Machine-learning estimates, not calculations

surrogate HSE06 predicts that P_Si-O_Si in elemental silicon-I (remark: shallow levels aren't counted) has a trap depth E_c − E_t (+1/0) of 0.41 eV. ML-HSE06 predicts that Si_Be-B_Be in wurtzite beryllium monoxide [P6_3mc] has an association energy (positive means attraction) for (B_Be-Si_Be)[+3] formed from B_Be[+1] + Si_Be[+2] of -1.36 eV. estimated HSE06 predicts that Sr_Hf-Ge_Zr in HfZrO4 (hafnium zirconate) [Pc] (chemically ordered alloy) has an association energy (positive means attraction) for (Ge_Zr-Sr_Hf)[0] formed from Ge_Zr[0] + Sr_Hf[0] of 1.02 eV. ML-predicted HSE06 predicts that Si on N's site next to interstitial Cu in wurtzite GaN [P63mc] has an association energy (positive means attraction) for (Si_N-Cu_i)[+3] formed from Si_N[+1] + Cu_i[+2] of 0.05 eV. ML-predicted r2SCAN predicts that N interstitial migration in cuprite red copper oxide [Pn-3m] (q = -1) has a migration barrier of 0.9 eV. ML-r2SCAN gives Pd migration by the interstitial mechanism in SnO2 [P42/mnm] (rutile, charge +3) a migration barrier of 0.87 eV. estimated HSE06 predicts that Ta_Al-F_O in corundum (aluminum(III) oxide) (remark: shallow levels aren't counted) has a trap level E_t − E_v (-1/-2) of 7.06 eV. surrogate HSE06 gives Sr interstitial migration in garnet Y3Al5O12 [Ia-3d] (q = +2) a migration barrier of 1.01 eV. ML-estimated HSE06 gives Na_Hf-Ba_Hf in baddeleyite-type hafnium(IV) oxide (remark: shallow levels aren't counted) a trap depth E_c − E_t (-1/-3) of 3.8 eV. ML-r2SCAN gives V_C-mediated As_C diffusion in 3C-carborundum [F-43m] (q = 0) a migration barrier of 4.72 eV. surrogate HSE06 gives Li_i-Ge_i in diamond-cubic germanium (remark: shallow levels aren't counted) a trap level E_t − E_v (+1/-1) of 0.71 eV. ML-estimated HSE06 gives Li_i-W_In in InGaZnO4 (indium gallium zinc oxide) [P2/m] (chemically ordered alloy) an association energy (positive means attraction) for (W_In-Li_i)[+4] formed from W_In[+3] + Li_i[+1] of -0.85 eV.